Estimates, from a fitted model

# ML-estimated highest zone-centre phonon frequency [cm⁻¹]; ML-estimated bulk modulus [GPa]; ML-estimated atomic volume [Å³]; ML-estimated formation enthalpy [eV/atom]
K3La5Ti3Ag2O16 is 777 96 14.87 -3.0
Ti3Si2 is 465 143 15.41 -0.8
CrTl$_{6}$HoP$_{2}$O$_{9}$ is 924 41.5 17.73 -1.9
Mg2NBr is 497 78 15.62 -1.3
Ni$_{2}$C is 740 218 9.23 0.07
Mo$_{2}$CoPH$_{4}$O$_{8}$ is 2287 69 10.25 -1.6
GdPd$_{2.7}$Rh$_{0.3}$ is 208 138 17.10 -0.79
Ca0.5Yb0.5Cu2Si2 is 425 106 15.92 -0.45
Mg0.4Eu0.6H2 is 1316 42.4 11.93 -0.55
Lu$_{7}$O$_{0.75}$Te$_{0.25}$ is 289 63 26.0 -0.72
PdCuKF$_{5}$ is 581 34.8 14.69 -2.0
Bi$_{1.61}$La$_{0.39}$Se$_{3}$ is 174 46.4 28.5 -0.65
RbAg7O4 is 555 55 18.20 -0.33
HgAsO$_{3}$ is 837 66 15.21 -1.1
ZrVB2 is 714 209 11.19 -0.9
GaBiI6 is 213 11.5 41.7 -0.49
Li2TeS4 (C2/m) is 428 23.4 21.3 -0.65
La$_{3}$Si is 176 41.5 30.6 -0.49
Ba$_{3}$Y$_{0.9}$ScSb$_{0.1}$S$_{6}$ is 381 54 26.4 -2.3
Li$_{3}$RbSiS$_{4}$ is 610 27.6 21.2 -1.4
In$_{2}$Si$_{2}$Zn$_{2}$O$_{9}$ is 971 148 11.36 -2.4
PtS$_{2}$N$_{2}$ is 1255 39.3 16.87 0.24
V$_{1.5}$Al$_{4.5}$O$_{13}$ is 996 121 12.00 -2.9
CsCr2GaO8 is 991 28.6 16.87 -1.9